Every entry in this file is a machine-learned estimate of what the listed functional would return, not a calculated or measured result. Some random noise has been added.

We report the ML-r2SCAN interface segregation energy for one C atom in place of a host Si atom at an interface site in the Cu/Si(111) stack (remark: an idealized interface) as about -0.7 eV.
In this work, the interfacial dopant segregation energy for substitutional Ga at the interface that Si(001) forms with Pb (fcc) (remark: an idealized interface) at the ML-r2SCAN level is about -0.8 eV.
Our ML-r2SCAN estimate of the segregation energy (final minus initial energy as the dopant leaves the semiconductor interior for the best interface site) for substitutional Mg on the Ge site at the CoSi2/Ge(001) interface (remark: an idealized interface) is -1.56 eV.
Next is germanium containing an interstitial Zr atom and the Y-on-Ge substitution as nearest neighbours, where ML-HSE06 puts the defect binding energy (pair and separate parts all uncharged, positive means bound) at 1.82 eV.
The predicted relaxed work of separation for the Cr(110)-on-Y2O3(110) (bixbyite structure) interface carrying H at an areal density of 7.6 nm^-2 (remark: this method failed a lab check: a work of adhesion's change between two substrates), using ML-r2SCAN+rVV10, is 1.14 J/m2.
If you need the binding energy (cost of moving the two defects far apart, all species neutral) for the 1NN complex of a single Nb atom replacing B with Se substituting for As in BAs, ML-HSE06 gives 1.1 eV.
Entry for the nearest-neighbour configuration of Te substituting for Si and a single H interstitial in silicon (remark: all defects neutral): ML-HSE06 pairwise binding energy = 0.4 eV.
Result for RuAl(110) on VC(110) (rock salt structure) with 8.3 Zr atoms per square nanometre where the two meet (remark: this method has passed no lab check, and failed one on pairs that react), ML-r2SCAN+rVV10 level, relaxed adhesion energy (work per area to split the interface, minimized over which surface keeps the impurity): about 4.0 J/m2.
Note on the nearest-neighbour pair of the Sc-on-Si substitution and Br substituting for Si in SiGe: pairing energy (isolated neutral defects minus neutral pair, positive if bound) with ML-HSE06 is 1.4 eV.
This section concerns the Ni_i defect trapped by a complex of one vacancy and four Al on adjoining lattice sites in silicon (remark: all defects neutral), whose interstitial-to-cluster binding energy in ML-HSE06 is about 1.8 eV.
According to ML-HSE06, the pairwise binding energy for C at an interstitial site in the first coordination shell of an interstitial Co atom in CdTe (F-43m) (remark: all defects neutral) equals 3.5 eV.
Note that the ML-r2SCAN+rVV10 relaxed adhesion energy (work per area to split the interface, minimized over which surface keeps the impurity) for a film of Pb(001) on B-ended NbB2(0001) (aluminium diboride structure) with an amount of B equivalent to 0.38 ML at the interface (remark: this method has passed no lab check, and failed one on pairs that react) is 1.3 J/m2.
For a pair of adjacent defects in InP comprising Sb substituting for P and an extra Na atom between lattice sites (remark: all defects neutral), ML-HSE06 gives the pairwise binding energy as 0.0 eV.
For interstitial Ti held at the Zn3V complex in silicon (remark: all defects neutral), the ML-HSE06 stepwise interstitial binding energy is 2.3 eV.
In the case of the 1NN complex of a single F interstitial with vanadium on the Al sublattice in θ-Al2O3 (remark: all defects neutral), the pairwise binding energy from ML-HSE06 is 5.4 eV.
ML-HSE06 predicts the pair binding energy (energy of the isolated neutral defects minus that of the neutral pair) for Ag substituting for Ge paired with the Fe_i defect at nearest-neighbour distance in SiGe (F-43m) to be 1.1 eV.
According to ML-HSE06, the incremental interstitial binding energy for a single W interstitial added to the dopant-decorated vacancy P2V in Si (remark: all defects neutral) equals 3.0 eV.
